Machine-learning estimates, not calculations

compound & functional & remark & result \\
\hline
film of RbHoS$_{2}$(10$\bar{1}$4) [R$\bar{3}$m] on SrAgP(10$\bar{1}$0) [P6$_{3}$/mmc] & surrogate r2SCAN+rVV10 & - & work of separation per unit area 0.7 J m-2 \\
film of TiRu(100) [Pm$\bar{3}$m] on ScPt$_{3}$(111) [Pm$\bar{3}$m] & surrogate r2SCAN+rVV10 & - & work of separation per unit area 4.5 J m-2 \\
Pm-3m HfRu(111) on Fd-3m LiGa(111) & surrogate r2SCAN+rVV10 & - & work of separation per unit area 3.5 J m-2 \\
Nb(110) deposited on OsO$_{2}$(110) & surrogate r2SCAN+rVV10 & this method has passed no lab check, and failed one on pairs that react & interface separation energy 4.3 J m-2 \\
P4/mbm Ta3B2(100) on Pmc21 ScAlN2(100) [wurtzite (11-20)] & surrogate r2SCAN+rVV10 & this method failed a lab check: work of separation & work of separation per unit area 2.6 J m-2 \\
film of Ti$_{2}$InN(0001) [P6$_{3}$/mmc] on HfB$_{2}$(0001) [P6/mmm] & surrogate r2SCAN+rVV10 & - & work of separation per unit area 7.9 J m-2 \\
Cmcm Nb2B3(111) on Im-3m Nb(111) & surrogate r2SCAN+rVV10 & - & work of separation per unit area 4.2 J m-2 \\
film of Cd(0001) [P6$_{3}$/mmc] on LaBr$_{3}$(10$\bar{1}$0) [P6$_{3}$/m] & surrogate r2SCAN+rVV10 & this method failed a lab check: work of separation & work of separation per unit area 0.3 J m-2 \\
film of Co$_{2}$FeAl(110) [Fm$\bar{3}$m] on WN(10$\bar{1}$0) [P$\bar{6}$m2] & surrogate r2SCAN+rVV10 & - & work of separation per unit area 2.5 J m-2 \\
film of NiWO$_{4}$(120) [P2/c] on AlInN$_{2}$(010) [Pmc2$_{1}$] [wurtzite (10-10)] & surrogate r2SCAN+rVV10 & - & work of separation per unit area 1.4 J m-2 \\
Ta(110) deposited on CoO-terminated PtCoO$_{2}$(01$\bar{1}$1) & surrogate r2SCAN+rVV10 & this method has passed no lab check, and failed one on pairs that react & interface separation energy 4.3 J m-2 \\
P63mc Ru7B3(0001) on R-3m YOF(0001) & surrogate r2SCAN+rVV10 & this method failed a lab check: work of separation & work of separation per unit area 1 J m-2 \\
film of Cu$_{3}$Sn(001) [Pmmn] on LaMg$_{3}$(100) [Fm$\bar{3}$m] & surrogate r2SCAN+rVV10 & - & work of separation per unit area 2.1 J m-2 \\
film of Ti(10$\bar{1}$1) [P6$_{3}$/mmc] on ThIr$_{5}$(10$\bar{1}$0) [P6/mmm] & surrogate r2SCAN+rVV10 & - & work of separation per unit area 6.3 J m-2 \\
Ga(010) on Mo-ended SrMoO3(001) (cubic perovskite structure) & surrogate r2SCAN+rVV10 & this method has passed no lab check, and failed one on pairs that react & interface separation energy 1.5 J m-2 \\
AgMg(110) deposited on NiGe(210) & surrogate r2SCAN+rVV10 & this method has passed no lab check, and failed one on pairs that react & interface separation energy 2.1 J m-2 \\